Neural-network predictions for known or invented materials (not simulated directly)

We ran ML-r²SCAN with HSE06 band edges on V2AlC on GaSb(110) (remark: this method failed a lab check) and found that its φBn is 0.21 eV. We ran an ML model of a learned potential on amorphous 38.9Al2O3–47.3SiO2–13.7Y2O3 (mol%) and found that its density is 3.14 g/cm3.